Machine-learning estimates, not calculations

Task: estimate the estimated HSE06 hybrid DFT result for Se on Si's site next to interstitial Cr in diamond cubic Si in Fd-3m.
Answer: binding energy (positive if they attract) (Se_Si(0) + Cr_i(+1) → Se_Si–Cr_i(+1)) 0.87 eV